Formula; Symmetry; Case; Theory; E_vac − E_F [eV]
Mg₃Al₂Ge₆Au(001) surface; P4mm, #99; -; ML-r2SCAN meta-GGA; 4.45
Sc₆Cu₅Au(130) surface; Cmmm, #65; -; ML-r²SCAN+rVV10; 3.49
MgAuZn; P63/mmc; (10-13) surface; ML-r2SCAN meta-GGA; 3.99
Rb₂MoI₆(311) surface; Fm-3m, #225; -; ML-r²SCAN+rVV10; 5.64
GaPb2S3; Immm; (013) surface; ML-r2SCAN meta-GGA; 4.26
Co₃PdTe₈(11-2) surface; C2/m, #12; -; ML-r2SCAN meta-GGA; 4.90
VNiCN(001) surface; P4/nmm, #129; -; ML-r2SCAN meta-GGA; 4.66
Y₅ZrS₅(20-1) surface; C2/m, #12; -; ML-r2SCAN meta-GGA; 2.71
Rh3Ti; Pm-3n; (110) surface; ML-r2SCAN meta-GGA; 4.33
Ce₂NbGe₂(201) surface; P4/mbm, #127; -; ML-r2SCAN meta-GGA; 3.30
Fe₈Au₃Pt(001) surface; I4/mmm, #139; -; ML-r2SCAN meta-GGA; 4.66
MgPtIn; Pmm2; (001) surface; ML-r2SCAN meta-GGA; 3.90
V₂WO₇(10-12) surface; P6₃/mmc, #194; -; ML-r²SCAN+U+rVV10; 6.00
Ca₅In₃Co₁₂Ag₂Au(001) surface; P4/nbm, #125; -; ML-r2SCAN meta-GGA; 3.59
V₄O(12-1) surface; P2/c, #13; -; ML-DFT (PBEsol); 4.28
Ba₄Cu(310) surface; I4/m, #87; -; ML-r2SCAN meta-GGA; 2.44